Approximate values from a learned model for known or invented materials (not simulated directly)

Q: What does ML-r²SCAN with hybrid band edges give for GaN covered by a-B0.9Y0.1O1.5 (remark: a learned potential made the glass; this method failed a lab check)?
A: The conduction band discontinuity (B0.9Y0.1O1.5 minus GaN) is 4.28 eV.

Q: What does ML-r²SCAN with hybrid band edges give for GaN covered by a-N0.9Pr0.1O2.4 (remark: a learned potential made the glass; this method failed a lab check; 4f levels left out)?
A: The conduction band discontinuity (N0.9Pr0.1O2.4 minus GaN) is 2.65 eV.

Q: What does ML-r²SCAN with hybrid band edges give for amorphous Ta0.7Sn0.3B2 on 4H-SiC (remark: a learned potential made the glass; this method failed a lab check)?
A: The conduction band discontinuity (Ta0.7Sn0.3B2 minus 4H-SiC) is 0.28 eV.

Q: What does ML-r²SCAN with hybrid band edges give for 4H-SiC covered by a-Y0.6Hf0.4O1.7 (remark: a learned potential made the glass; this method failed a lab check)?
A: The conduction band discontinuity (Y0.6Hf0.4O1.7 minus 4H-SiC) is 0.36 eV.

Task: estimate the ML-r²SCAN with hybrid band edges result for 4H-SiC covered by a-Lu0.6Tb0.4O1.16Y0.5 (remark: a learned potential made the glass; this method failed a lab check; 4f levels left out).
Answer: conduction band discontinuity (Lu0.6Tb0.4O1.16Y0.5 minus 4H-SiC) -0.30 eV

Q: What does ML-r²SCAN with hybrid band edges give for 4H-SiC covered by a-Ga0.7La0.3O1.5 (remark: a learned potential made the glass; this method failed a lab check)?
A: The conduction band discontinuity (Ga0.7La0.3O1.5 minus 4H-SiC) is -0.32 eV.

Q: What does ML-r²SCAN with hybrid band edges give for amorphous Si0.8Tm0.2O1.9 on In2AsP (remark: a learned potential made the glass; this method failed a lab check; 4f levels left out)?
A: The conduction band discontinuity (Si0.8Tm0.2O1.9 minus In2AsP) is 4.34 eV.

Q: What does ML-r²SCAN with hybrid band edges give for Si covered by a-Hf0.6Ta0.4O2.2 (remark: a learned potential made the glass; this method failed a lab check)?
A: The conduction band discontinuity (Hf0.6Ta0.4O2.2 minus Si) is 1.02 eV.

Task: estimate the ML-r²SCAN with hybrid band edges result for Si covered by a-Si0.6Sr0.4O1.6 (remark: a learned potential made the glass; this method failed a lab check).
Answer: conduction band discontinuity (Si0.6Sr0.4O1.6 minus Si) 2.12 eV

Q: What does ML-r²SCAN with hybrid band edges give for amorphous Al0.8Bi0.2O1.29N0.14 on GaN (remark: a learned potential made the glass; this method failed a lab check)?
A: The conduction band discontinuity (Al0.8Bi0.2O1.29N0.14 minus GaN) is 1.43 eV.

Q: What does ML-r²SCAN with hybrid band edges give for 4H-SiC covered by a-Mg0.8Nb0.2O1.11N0.12 (remark: a learned potential made the glass; this method failed a lab check)?
A: The conduction band discontinuity (Mg0.8Nb0.2O1.11N0.12 minus 4H-SiC) is -0.15 eV.

Task: estimate the ML-r²SCAN with hybrid band edges result for In2AsP covered by a-ZnO (remark: a learned potential made the glass; this method failed a lab check).
Answer: conduction band discontinuity (ZnO minus In2AsP) 0.44 eV